Crystal	Symmetry	Method	Result
MnFe(AlO₃)₂	P1̄, triclinic	ML-r2SCAN+U and HSE06	electronic permittivity 4.20
NaHoCd₂O₄	Cmmm, orthorhombic	ML-r2SCANh	electronic permittivity 4.06
CaRe₂C₈·H₂C	P1̄, triclinic	ML-r2SCANh	electronic permittivity 7.41
SrAl₄O₇	Cm, monoclinic	ML-r²SCAN	electronic permittivity 2.73
BaZn₂(LaO₃)₂	P2₁2₁2₁, orthorhombic	ML-r²SCAN	electronic permittivity 4.35
CaAcReO₆	P312, trigonal	ML-HSE	electronic permittivity 4.17
Na₆Zn₁₃O₁₆	P1̄, triclinic	ML-r²SCAN	electronic permittivity by r2SCAN 3.76
ScGaF₆	P1̄, triclinic	ML-r²SCAN	electronic permittivity 2.19
ZnBe₇O₈	Cmc2₁, orthorhombic	ML-r²SCAN	electronic permittivity 3.07
Na₂Tl₃In₃Ag₄S₁₂	P1̄, triclinic	ML-r²SCAN	electronic permittivity by r2SCAN 7.42
NaTi₂(PSe₄)₃	R3̄c, rhombohedral	ML-HSE	electronic permittivity 6.93
Na₂PbO₃	C2/m, monoclinic	ML-r2SCANh	electronic permittivity 3.76